Estimates, from a fitted model

# ML-estimated enthalpy of formation [eV/atom]; ML-estimated volume per atom [Å³]
RhTa is -0.49 15.4
Cd$_2$Ge is 0.01 23
B$_3$Zr$_2$ is -1.00 11.4
La$_2$Pt$_{17}$ is -0.37 17.0
N$_3$O is 0.37 13.7
Nb$_2$Ta is -0.04 18.1
Br$_{26}$Cs$_4$Mn$_2$Na$_6$Re$_3$ is -1.32 32
GaNi$_2$O (No. 225) is -0.88 10.7
Br$_2$CoO$_6$ (No. 4) is -0.27 14.8
Cl$_9$PbRb$_2$Sc is -1.88 30
Cs$_3$LiMo$_2$O$_8$ is -2.25 20
FeSe$_4$Tl$_2$ is -0.32 27
AgLi$_3$O$_8$W$_2$ is -2.10 11.3
Cr$_{23}$O$_6$ is -0.58 11.3
BaMg$_{0.7}$Zn$_{0.3}$SbF is -2.07 25
KRh3 is 0.15 18.2
TlBrO3 is -0.34 17.3
AuO (No. 138) is -0.02 14.5
Sr3AsN is -1.07 26
Au$_{15}$Fe is 0.05 16.7
Hf$_5$N$_2$O$_9$Pb is -3.06 12.6
Cs3Ag(MoO4)2 (P-3m1) is -1.96 20
Ti2LaYb is 0.00 26
Cd$_2$O$_5$Yb$_2$ (No. 33) is -2.65 13.6
AgPb$_2$ is 0.05 25
NaTe$_2$Tm is -1.46 31
Cd$_{0.8}$Zn$_{0.2}$Cl$_2$ is -1.36 25
Cu$_2$RbTe$_2$ is -0.51 27
CaCu2Cl2O7 is -0.91 13.8
FHoSe (No. 129) is -3.14 19.4
O$_4$SiTe is -2.09 13.1
Al$_3$F$_{14}$K$_5$ is -3.60 14.7